{"formula": "orthorhombic ZrPt5", "sg": "Cmcm, orthorhombic", "case": "Va_Pt[0], Pt-rich regime", "xc": "ML-r²SCAN", "unrelaxed formation energy [eV]": 1.19}
{"formula": "Ca4SnSe4S", "sg": "C2/m", "case": "neutral S vacancy, S-rich", "xc": "ML-r²SCAN", "unrelaxed formation energy [eV]": 4.87}